Surrogate-model predictions

PdCu3(110)/Si(110) by ML-predicted r2SCAN+rVV10 (remark: this method failed a lab check: work of separation) => work of separation per unit area 3.1 J/m2
Fm-3m NbN(100) on Cmcm Zr3AlN(001) by ML-predicted r2SCAN+rVV10 => work of separation per unit area 2.8 J/m2
Hf5Ge3(10-10)/cubic ZnS(100) by ML-predicted r2SCAN+rVV10 (remark: this method failed a lab check: work of separation) => work of separation per unit area 2.4 J/m2
Fd-3m LuIr2(100) on Pm-3m Pd3Sn(110) by ML-predicted r2SCAN+rVV10 => work of separation per unit area 3.7 J/m2
NiGe(101)/Tb(10-10) by ML-predicted r2SCAN+rVV10 => work of separation per unit area 3.4 J/m2
ZrTe5(010)/trigonal Pr2O3(0001) by ML-predicted r2SCAN+rVV10 (remark: this method failed a lab check: work of separation) => work of separation per unit area 0.6 J/m2
CaO(100)/Cu2ZnSiTe4(110) by ML-predicted r2SCAN+rVV10 => work of separation per unit area 0.5 J/m2
PrPt2(110)/Rb2O(110) by ML-predicted r2SCAN+rVV10 (remark: this method failed a lab check: work of separation) => work of separation per unit area 1.5 J/m2